Surrogate-model predictions

1. P63/mmc Sr(10-11) on Pnma PdSi(111): ML-predicted r2SCAN+rVV10 W<sub>sep</sub> 2.04 J/m2
2. Fm-3m HfN(100) deposited on Pn-3m SiC<sub>2</sub>N<sub>4</sub>(100): ML-predicted r2SCAN+rVV10 (remark: this method failed a lab check: work of separation) W<sub>sep</sub> 2.39 J/m2
3. I4<sub>1</sub>/amd BaCu<sub>2</sub>O<sub>2</sub>(001) deposited on P6<sub>3</sub>/mmc WSe<sub>2</sub>(0001): ML-predicted r2SCAN+rVV10 W<sub>sep</sub> 0.57 J/m2
4. Fm-3m NbC(100) deposited on R-3m BaTiF<sub>6</sub>(11-20): ML-predicted r2SCAN+rVV10 (remark: this method failed a lab check: work of separation) W<sub>sep</sub> 0.61 J/m2
5. Cmcm V<sub>2</sub>B<sub>3</sub>(111) deposited on Pnma BaBr<sub>2</sub>(001): ML-predicted r2SCAN+rVV10 (remark: this method failed a lab check: work of separation) W<sub>sep</sub> 0.69 J/m2
6. P-6m2 TaN(11-20) deposited on Pnma ZrPtGe(001): ML-predicted r2SCAN+rVV10 W<sub>sep</sub> 3.23 J/m2
7. P6/mmm NbAu<sub>2</sub>(11-20) deposited on Fm-3m Pd(111): ML-predicted r2SCAN+rVV10 W<sub>sep</sub> 4.04 J/m2
8. Cmcm NiB(010) on Fm-3m Ag(110): ML-predicted r2SCAN+rVV10 W<sub>sep</sub> 2.5 J/m2
9. Fm-3m TiN(100) deposited on Pm-3m SrZrO<sub>3</sub>(100): ML-predicted r2SCAN+rVV10 (remark: this method failed a lab check: work of separation) W<sub>sep</sub> 2.24 J/m2
10. P6<sub>3</sub>/mmc LiNbO<sub>2</sub>(0001) deposited on P-3m1 MgBe<sub>2</sub>N<sub>2</sub>(0001): ML-predicted r2SCAN+rVV10 W<sub>sep</sub> 0.92 J/m2
11. Pm-3m HfRu(110) deposited on Fd-3m NdPt<sub>2</sub>(110): ML-predicted r2SCAN+rVV10 W<sub>sep</sub> 3.66 J/m2
12. P6/mmm TaB2(10-11) on F-43m YPtSb(110): ML-predicted r2SCAN+rVV10 (remark: this method failed a lab check: work of separation) W<sub>sep</sub> 1.94 J/m2
13. C2/m TaSb<sub>2</sub>(10-1) deposited on F-43m BeS(110): ML-predicted r2SCAN+rVV10 (remark: this method failed a lab check: work of separation) W<sub>sep</sub> 0.24 J/m2
14. Al(111) deposited on VSi-ended V<sub>3</sub>Si(001): ML-predicted r2SCAN+rVV10 (remark: this method has passed no lab check, and failed one on pairs that react) W<sub>sep</sub> 3.25 J/m2
15. Fm-3m HfB<sub>12</sub>(110) deposited on Pm-3m TiRu(110): ML-predicted r2SCAN+rVV10 W<sub>sep</sub> 5.27 J/m2
16. C2/m Ni<sub>3</sub>Sn<sub>4</sub>(100) deposited on R-3m KHoS<sub>2</sub>(0001): ML-predicted r2SCAN+rVV10 (remark: this method failed a lab check: work of separation) W<sub>sep</sub> 0.44 J/m2